Estimates, from a fitted model

# ML-estimated band gap [eV]; ML-estimated linear thermal expansion coefficient [10⁻⁶/K]; ML-estimated volume per atom [Å³]
Pb₀.₇₅Fe₀.₂₅Se: 0.53 16.2 26.7
SiH₆N₇Cl₃: 5.02 34.2 13.24
ScNbPb₂S₁.₂O₄.₈: 2.17 8.9 15.53
Cs2MgGe2.9Si0.1Se8 [P212121]: 2.14 20.2 31.0
Sr₀.₉₂Mn₀.₀₈S: 3.43 13.8 26.5
Zn₀.₈₄Co₀.₁₆Se: 2.35 9.2 22.5
K₃B₆Cl₀.₈₅Br₀.₁₅O₁₀: 6.84 20.0 13.09
PbIBr: 2.92 29.4 34.4